orthorhombic ErCo6Au6 [No. 71] by ML-r²SCAN (remark: 4f moments left out) -> magnetic moment 0.839 μB per atom